Estimates for ideal, clean interfaces

With ML-r2SCAN+rVV10, we obtain for R-3c LaCuO3(11-20) on P4/mbm Nb3B2(110) a work of separation of 5.44 J/m².

With ML-r2SCAN+rVV10, we obtain for the Rh (100)/AlAs (111)A interface (remark: this method failed a lab check: work of separation) a work of separation of 3.11 J/m².

Calculations on P63/mmc ScTe(10-10) on P63/mmc YSF(0001) with ML-r2SCAN+rVV10 (remark: this method failed a lab check: work of separation) yield a work of separation of 0.85 J/m².

Calculations on the Mo5Si3 (110)/HfSi (001) interface with ML-r2SCAN+rVV10 yield a work of separation of 3.56 J/m².

With ML-r2SCAN+rVV10, we obtain for the LaPb3 (110)/CaAg (010) interface a work of separation of 1.56 J/m².

Calculations on the Pb (111)/CaCl2 (010) interface with ML-r2SCAN+rVV10 (remark: this method failed a lab check: work of separation) yield a work of separation of 0.21 J/m².

With ML-r2SCAN+rVV10, we obtain for Fm-3m NaH(100) on P21/m ZrS3(001) a work of separation of 0.32 J/m².

With ML-r2SCAN+rVV10, we obtain for the GdGaO3 (001)/CuInS2 (110) interface a work of separation of 1.32 J/m².

Calculations on the Pt (100)/PdTe (0001) interface with ML-r2SCAN+rVV10 yield a work of separation of 2.94 J/m².

With ML-r2SCAN+rVV10, we obtain for C2/c Bi2Se3O10(11-1) on P42/mnm MnO2(100) a work of separation of 0.76 J/m².

Calculations on Ir (001)/Al-terminated Ta2AlC (0001) with ML-r2SCAN+rVV10 (remark: this method has passed no lab check, and failed one on pairs that react) yield a work of separation of 5.86 J/m².

Calculations on the PtCoO2 (0001)/ZrSi (001) interface with ML-r2SCAN+rVV10 yield a work of separation of 5.83 J/m².

With ML-r2SCAN+rVV10, we obtain for the LaSF (001)/Ca4As2O (001) interface a work of separation of 0.49 J/m².

With ML-r2SCAN+rVV10, we obtain for the Ti6Ge5 (010)/Ba2NF (10-14) interface (remark: this method failed a lab check: work of separation) a work of separation of 1.68 J/m².

Calculations on the SrMg (100)/Ti5Si3 (10-10) interface with ML-r2SCAN+rVV10 yield a work of separation of 2.26 J/m².

Calculations on Re (0001)/KCl (001) with ML-r2SCAN+rVV10 (remark: this method failed a lab check: a work of adhesion's change between two substrates) yield a work of separation of 0.36 J/m².

Calculations on the HfGe2 (021)/Ga2Se3 (010) interface with ML-r2SCAN+rVV10 (remark: this method failed a lab check: work of separation) yield a work of separation of 0.72 J/m².

Calculations on the Sr (10-10)/Ba2ZnBi2 (010) interface with ML-r2SCAN+rVV10 (remark: this method failed a lab check: work of separation) yield a work of separation of 0.61 J/m².

With ML-r2SCAN+rVV10, we obtain for the TiGe2 (111)/Ni2In3 (0001) interface a work of separation of 1.98 J/m².

Calculations on Sc (0001)/SrHfO3 (001) with ML-r2SCAN+rVV10 (remark: this method failed a lab check: a work of adhesion's change between two substrates) yield a work of separation of 2.17 J/m².

With ML-r2SCAN+rVV10, we obtain for the HfIr3 (110)/CrB4 (100) interface a work of separation of 5.41 J/m².

With ML-r2SCAN+rVV10, we obtain for the PbSe (100)/rhombohedral CuAlO2 (11-20) interface a work of separation of 0.65 J/m².

With ML-r2SCAN+rVV10, we obtain for P63/mcm Ta5N6(0001) on Fm-3m K2O(111) (remark: this method failed a lab check: work of separation) a work of separation of 1.45 J/m².

Calculations on the Ba2CaWO6 (110)/AlSb (100) interface with ML-r2SCAN+rVV10 yield a work of separation of 1.81 J/m².

With ML-r2SCAN+rVV10, we obtain for the SrZnO2 (001)/TiO2 (110) (P4_2/mnm) interface a work of separation of 1.19 J/m².

With ML-r2SCAN+rVV10, we obtain for the Hf (10-11)/MgPSe3 (0001) interface (remark: this method failed a lab check: work of separation) a work of separation of 3.34 J/m².

Calculations on the TmNiSb (110)/Sm2O2Te (103) interface with ML-r2SCAN+rVV10 yield a work of separation of 1.4 J/m².

With ML-r2SCAN+rVV10, we obtain for Fm-3m Rb2Te(110) on R-3c GaF3(10-14) a work of separation of 0.81 J/m².

With ML-r2SCAN+rVV10, we obtain for the V3Sb (110)/TaIr3 (110) interface a work of separation of 6.9 J/m².

With ML-r2SCAN+rVV10, we obtain for Fd-3m YNi2(110) on P63/mmc Ti2GaN(0001) a work of separation of 4.35 J/m².

With ML-r2SCAN+rVV10, we obtain for the PdCoO2 (01-15)/PbO (100) interface (remark: this method failed a lab check: work of separation) a work of separation of 1.03 J/m².

Calculations on the NbPd3 (112)/TaO2 (110) interface with ML-r2SCAN+rVV10 yield a work of separation of 1.88 J/m².